Formula	Symmetry	Method	Birefringence at long wavelengths
Mg2CeScN4	P2/m	ML-r2SCAN shifted to the HSE06 gap	0.32
InZnAl₂Br₈	P-3m1	ML-r2SCAN+rVV10 shifted to the HSE06 gap	0.044
C5H12BrS3O2	P21	ML-r2SCAN+rVV10 shifted to the HSE06 gap	0.067
Li₂MgF₄	P-1	ML-r2SCAN shifted to the HSE06 gap	0.0057
C₅H₇ClYO₄PLi	P2₁/c	ML-r2SCAN+rVV10 shifted to the HSE06 gap	0.082
Ca₄Sb₂Se	I4/mmm	ML-r2SCAN+rVV10 shifted to the HSE06 gap	0.130
Pb2V3O9	Cc	ML-r2SCAN+U shifted to the HSE06 gap	0.070
LiBa₂SbO	P2₁/m	ML-r2SCAN+rVV10 shifted to the HSE06 gap	0.168